All values below are estimates from a machine-learned model of what the named method would give, not calculations or measurements. Some random noise has been added.

The association energy (neutral defects, energy cost of separating the pair) that ML-estimated DFT-HSE06 assigns to a P–Li defect pair (P_Si–Li_i) in elemental silicon (Si) is about 0.17 eV.
The table lists the ML-estimated DFT-HSE06 pair binding energy (positive means attraction) for neutral pair from neutral constituents for Si on Se's site next to interstitial O in 2H-WSe2 (P63/mmc) as about 1.8 eV.
The E_bind (neutral pair from neutral constituents, positive = bound) that ML-estimated DFT-HSE06 assigns to a defect pair of substitutional Pt and W in an interstitial position (Pt(Si)–W(i)) in diamond cubic Si is 1.8 eV.
As for Pd(001) on C-terminated WC(0001) with an amount of F equivalent to 0.17 ML between them (remark: this method has passed no lab check, and failed one on pairs that react), the relaxed separation energy per unit area with ML-estimated r²SCAN+rVV10 comes out at about 3.8 J m-2.
